# Surrogate-model predictions for possibly hypothetical materials

Compound	Symmetry	Theory	net spin moment [Bohr magnetons per atom]
orthorhombic La3ThSb4	No. 65	ML-r²SCAN	0.000
tetragonal CaTiSi3	No. 107	ML-r²SCAN	0.000
LaNpCl6	C2	ML-r2SCAN+rVV10	0.485
hexagonal Ta11PdSb24	No. 191	ML-r²SCAN	0.000